Rough figures, taken from calculations and perturbed at random

Q: What does approximate r2SCAN give for Au_i carrying total charge +3 in bixbyite In2O3?
A: The energy barrier for diffusion (excluding formation) (in all three dimensions) is 1.34 eV.

Task: estimate the approximate HSE06 result for F on O's site next to Y on Zr's site in Hf0.5Zr0.5O2 in hafnia's polar orthorhombic form, with Hf and Zr in alternate (001) planes.
Answer: transition level above valence band (0/-2) 5.66 eV